About these data: all values are estimated by a machine-learned model of the named method and are neither calculated nor measured. Some random noise has been added.

Property: binding energy of the complex (neutral defects, isolated defects minus complex); system: Na<sub>i</sub>–N<sub>i</sub> in HfZrO<sub>4</sub> (HZO) (Pc, atomically ordered alloy); estimated HSE06 value: about 4.1 eV.
Method: estimated HSE06; property: pair binding energy for neutral pair from neutral constituents (positive means attraction); structure: C on O's site next to interstitial Zr in bixbyite In2O3 (Ia-3); value: about 3.49 eV.
We report the estimated HSE06 binding energy E<sub>b</sub> (neutral defects, isolated defects minus complex) for a Zr–H defect pair (Zr<sub>i</sub>–H<sub>i</sub>) in anatase (TiO<sub>2</sub>) as about 0.42 eV.
The estimated HSE06 prediction for the pairing energy (positive = bound) for neutral defects of bromine replacing oxygen complexed with gold replacing lanthanum in rhombohedral perovskite LaAlO3 is 5.27 eV.
Here the binding energy for neutral pair from neutral constituents (energy released on pairing) for the complex formed by a substitutional Ni impurity at the Ti site and a substitutional N impurity at the O site (Ni(Ti)–N(O)) in rutile titanium dioxide (P4₂/mnm, No. 136) is given by estimated HSE06 as 0.5 eV.
Estimated defect-defect binding energy for a pair of adjacent defects in 1L-WSe$_{2}$ comprising Pt occupying one W site and substitutional F on the Se site (remark: all defects neutral) (estimated HSE06): 2.4 eV.
For the binding energy (cost of moving the two defects far apart, all species neutral) for H substituting for Se paired with Fe occupying one Mo site at nearest-neighbour distance in 1L-MoSe$_{2}$, the estimated HSE06 value is 1.46 eV.
The estimated HSE06 data give the complex binding energy (neutral pair from neutral constituents, positive = bound) for a F–Sc defect pair (F_O–Sc_i) in B4 zinc monoxide as about -0.53 eV.
Within estimated HSE06, the binding energy of the complex (positive = bound) for neutral defects for Cd substituting for Ga adjacent to a Ti interstitial defect in GaP comes to about 2.54 eV.
For the bismuth–cobalt complex (Bi_{Ga}–Co_{i}) in GaSb, we find the estimated HSE06 binding energy for neutral pair from neutral constituents (isolated defects minus complex) to be 0.8 eV.
